Output of a DFT surrogate for known or invented materials.

With ML-r2SCAN, we obtain for La2In3Ru3Au8 in P-4m2, tetragonal a predicted Eg of 0.00 eV.
Calculations on Ge12H16AlN6O2S2 in P-1 with ML-r2SCAN+rVV10 yield an electron band mass of 1.87 m_0.